Estimated by a model fitted to DFT

Hf0.5Zr0.5O2 in hafnia's polar orthorhombic form, with Hf and Zr in alternate (001) planes, F_O-F_i pair by surrogate HSE06 -> binding energy for F_O(-1) + F_i(-1) → F_O–F_i(-2) 0.66 eV